Machine-learning estimates, not calculations

{"formula": "PrH2(111)/NdCd(111) stack", "xc": "surrogate r2SCAN+rVV10", "work of separation [J/m²]": 1.6}
{"formula": "CuPd(110) on Ti-ended CaTiO3(010) (orthorhombic perovskite structure)", "xc": "surrogate r2SCAN+rVV10", "remark": "this method failed a lab check: a work of adhesion's change between two substrates", "work of separation [J/m²]": 1.3}